Surrogate-model predictions

Calculations on the 1NN complex of a single N interstitial with a single H interstitial in polar orthorhombic HfO2 [Pca21] with estimated HSE06 (remark: shallow levels aren't counted) yield a distance of the +3/+2 level below the conduction band of 4.41 eV.